Machine-learning estimates, not calculations

| Compound | Method | Interface separation energy [J/m2] |
|---|---|---|
| tetragonal Nb5Se4(100) on cubic LaPb3(110) | ML-predicted r2SCAN+rVV10 | 0.9 |